Machine-learning estimates for real and hypothetical materials (not first-principles results).

We ran ML-HSE06 + SOC on the In<sub>0.25</sub>Ga<sub>0.75</sub>As<sub>0.0625</sub>Sb<sub>0.9375</sub>/In<sub>0.375</sub>Ga<sub>0.625</sub>As<sub>0.375</sub>Sb<sub>0.625</sub> interface, (001) orientation, at the in-plane lattice constant of InP (remark: this method failed a lab check) and found that its valence band step from the second layer to the first layer is 0.24 eV. We ran ML-HSE06 + SOC on CdS0.0625Se0.9375/In0.1875Al0.8125As0.3125Sb0.6875 on CdSe(001) (remark: this method failed a lab check) and found that its valence band step from the second layer to the first layer is -1.08 eV. When Si0.5Ge0.5/Zn0.125Mg0.875S0.875Se0.125 on GaAs(001) is calculated with ML-HSE06 + SOC (remark: this method failed a lab check), the valence band step from the second layer to the first layer is 2.32 eV. When the Cd<sub>0.6875</sub>Mg<sub>0.3125</sub>S<sub>0.75</sub>Se<sub>0.25</sub>/indium arsenide interface, (001) orientation, at the in-plane lattice constant of InP is calculated with ML-HSE06 + SOC (remark: this method failed a lab check), the valence band step from the second layer to the first layer is -1.55 eV. We ran ML-HSE06 + SOC on the gallium arsenide/In<sub>0.3125</sub>Ga<sub>0.6875</sub>As interface, (001) orientation, at the in-plane lattice constant of InP (remark: this method failed a lab check) and found that its valence band step from the second layer to the first layer is 0.10 eV. When the Si<sub>0.625</sub>Ge<sub>0.375</sub>/Si<sub>0.6875</sub>Ge<sub>0.3125</sub> interface, (001) orientation, at the in-plane lattice constant of Si<sub>0.75</sub>Ge<sub>0.25</sub> is calculated with ML-HSE06 + SOC (remark: this method failed a lab check), the valence band step from the second layer to the first layer is 0.07 eV. When the In<sub>0.6875</sub>Ga<sub>0.3125</sub>As/Si<sub>0.125</sub>Ge<sub>0.875</sub> interface, (110) orientation, at the in-plane lattice constant of Ge is calculated with ML-HSE06 + SOC (remark: this method failed a lab check), the valence band step from the second layer to the first layer is -0.16 eV. When the magnesium selenide/indium phosphide interface, (110) orientation, at the in-plane lattice constant of GaP<sub>0.4375</sub>Sb<sub>0.5625</sub> is calculated with ML-HSE06 + SOC (remark: this method failed a lab check), the valence band step from the second layer to the first layer is -1.44 eV.